Estimated by a model fitted to DFT

With estimated HSE06, we obtain for interstitial vanadium paired with interstitial lithium in m-hafnium(IV) oxide (remark: shallow levels aren't counted) a transition level above valence band (+4/+3) of 2.34 eV.

With ML-predicted HSE06, we obtain for interstitial nitrogen paired with substitutional arsenic on the oxygen site in baddeleyite (zirconium(IV) oxide) a binding energy (positive if they attract) (As_O(+5) + N_i(+3) → As_O–N_i(+8)) of -1.11 eV.

With estimated HSE06, we obtain for interstitial fluorine paired with a carbon-site vacancy in 4H-carborundum a binding energy (positive if they attract) (v_C(+2) + F_i(+1) → v_C–F_i(+3)) of 1.88 eV.

Calculations on substitutional fluorine on the arsenic site paired with substitutional boron on the gallium site in ZB gallium monoarsenide with ML-predicted HSE06 (remark: shallow levels aren't counted) yield a transition level above valence band (0/-2) of 1.31 eV.